Surrogate-model predictions

1. tetragonal Zr₂Si(101)/cubic MgSe(100): surrogate r2SCAN+rVV10 (remark: this method failed a lab check: work of separation) work of separation 1.22 J/m²
2. Fm-3m HoS(100) on Pnma NaMgF3(101): surrogate r2SCAN+rVV10 (remark: this method failed a lab check: work of separation) work of separation 1.16 J/m²
3. tetragonal Nb₃B₂(100)/CsCl-type LiTl(100): surrogate r2SCAN+rVV10 work of separation 2.1 J/m²
4. I4/mmm SrO2(001) on I-42m NiSi3P4(100): surrogate r2SCAN+rVV10 work of separation 1.59 J/m²
5. C2/m Nb6C5(11-1) on Fd-3m LaRh2(111): surrogate r2SCAN+rVV10 work of separation 3.06 J/m²
6. Fm-3m Cu(110) on I-43d Y2C3(110): surrogate r2SCAN+rVV10 work of separation 2.5 J/m²
7. hexagonal NbB₂(0001)/hexagonal AlN(0001)A: surrogate r2SCAN+rVV10 (remark: this method failed a lab check: work of separation) work of separation 4.4 J/m²
8. Fd-3m Ge(100) on Pm-3m K3OI(100): surrogate r2SCAN+rVV10 work of separation 1.59 J/m²
9. orthorhombic FeAl₃Si₂(001)/hexagonal Be(0001): surrogate r2SCAN+rVV10 work of separation 2.19 J/m²
10. hexagonal TaB₂(10-12)/trigonal Sb₂Te(0001): surrogate r2SCAN+rVV10 work of separation 1.54 J/m²
11. monoclinic LaNbO₄(010)/monoclinic SrAl₄O₇(110): surrogate r2SCAN+rVV10 work of separation 1.42 J/m²
12. hexagonal NbN(10-10)/rhombohedral BaSnF₆(11-20): surrogate r2SCAN+rVV10 (remark: this method failed a lab check: work of separation) work of separation 0.51 J/m²
13. cubic YB₆(110)/cubic YPd₃(110): surrogate r2SCAN+rVV10 work of separation 4.52 J/m²
14. I4/mmm Pt2Si(112) on Fm-3m Co2FeAl(110): surrogate r2SCAN+rVV10 work of separation 4.33 J/m²
15. P63/m Ti3Se4(10-10) on Pm-3m Ti3InN(110): surrogate r2SCAN+rVV10 work of separation 2.63 J/m²
16. rhombohedral Ca₂AsI(0001)/orthorhombic BaSi₂O₅(100): surrogate r2SCAN+rVV10 work of separation 0.31 J/m²
17. hexagonal NbN(10-10)/tetragonal Mo₃B₂(201): surrogate r2SCAN+rVV10 work of separation 3.27 J/m²
18. P63/mmc Mg(10-11) on C2/m AlNbO4(20-1): surrogate r2SCAN+rVV10 (remark: this method failed a lab check: work of separation) work of separation 0.6 J/m²
19. hexagonal WC(10-10)/bcc Ta(110): surrogate r2SCAN+rVV10 work of separation 6.13 J/m²
20. hexagonal CuS(0001)/hexagonal Nb₂GaC(0001): surrogate r2SCAN+rVV10 work of separation 4.1 J/m²
21. HfC(001)/Re(0001) interface: surrogate r2SCAN+rVV10 (remark: this method has passed no lab check, and failed one on pairs that react) work of separation 3.47 J/m²
22. bcc Li(111)/β-ThCl₄(100): surrogate r2SCAN+rVV10 (remark: this method failed a lab check: work of separation) work of separation 0.64 J/m²
23. monoclinic NbSb₂(20-1)/cubic Cs₂SnCl₆(100): surrogate r2SCAN+rVV10 (remark: this method failed a lab check: work of separation) work of separation 0.21 J/m²
24. Pm-3m ScPd3(100) on Pnnm CuSe2(101): surrogate r2SCAN+rVV10 work of separation 2.81 J/m²